Rough figures, taken from calculations and perturbed at random.

System: zinc substituted for aluminum or gallium at the interface between Al₀.₂₅Ga₀.₇₅As and the GaAs(001) substrate (1.56×10¹⁴ per cm²); functional: approximate DFT (r2SCAN); energy to transfer the dopant from the GaAs interior to the interface: -0.03 eV.
The predicted energy to transfer the dopant from the Si₀.₅Ge₀.₅ interior to the interface for Bi substituting for Ge or Si at the Si₀.₅Ge₀.₅/Si(111) heterointerface (1.95×10¹⁴ per cm²) (remark: the alloy is an ordered stand-in), using approximate hybrid DFT (HSE06), is -0.07 eV.
Result for Al in place of Ge or Si at the interface of Si0.5Ge0.5 on Si(001) (1.69×10¹⁴ per cm²) (remark: the alloy is an ordered stand-in), approximate hybrid DFT (HSE06) level, energy to transfer the dopant from the Si₀.₅Ge₀.₅ interior to the interface: about 0.04 eV.
For the energy to transfer the dopant from the Al₀.₂₅Ga₀.₇₅N interior to the interface for As in place of N at the interface of Al0.25Ga0.75N on GaN(0001) (2.85×10¹⁴ per cm²), the approximate DFT (r2SCAN) value is about -0.3 eV.
When an interfacial Mg impurity occupying the Al, Ga or In site in the In₀.₅Al₀.₅P-on-In₀.₅Ga₀.₅P(001) heterostructure (1.55×10¹⁴ per cm²) is treated with approximate hybrid DFT (HSE06), the energy to transfer the dopant from the In₀.₅Al₀.₅P interior to the interface is -0.06 eV.
For a system consisting of Cd in place of Ga or In at the interface of In0.25Ga0.75N on GaN(0001) (2.85×10¹⁴ per cm²) (remark: a nearly equal site gives another shift), the approximate hybrid DFT (HSE06) energy to transfer the dopant from the GaN interior to the interface is -0.25 eV.
